Machine-learning estimates for possibly hypothetical materials.

With ML-G0W0 with spin-orbit coupling, we obtain for Ag2FrAsO4 in I-42m, tetragonal an estimated band gap of 2.57 eV.

With ML-r2SCAN+rVV10, we obtain for InBi2Se4 in R-3m, rhombohedral a bulk modulus of 37.6 GPa.

Calculations on amorphous Ti48Zr32B20 oxide with ML-r2SCAN+rVV10 (remark: a learned potential made the glass) yield a Young's modulus of 115 GPa.

Calculations on Ir7In2ZnPa5Y in Cm, monoclinic with ML-DFT (r2SCAN) yield a plasma frequency of 1.96 eV.

Calculations on amorphous Si-Mg-Zn-O (cation ratio Si:Mg:Zn = 56:42:2) with ML-r2SCAN+rVV10 (remark: a learned potential made the glass) yield a Young's modulus of 90 GPa.

Calculations on MnMgBa2F8 in I-4, tetragonal with ML-DFT (r2SCAN) yield a hole mass of 26.3 m_e.

With ML-DD-RSH-CAM, we obtain for N on O's site in Mg2(BO3)F in Pnma (remark: further charges may be stable) a transition level above valence band (0/-1) of 4.74 eV.

With ML-DFT (r2SCAN), we obtain for Rh6Ag5In2 in R3m, rhombohedral a resistivity at 300 K of 16.9 μΩ cm.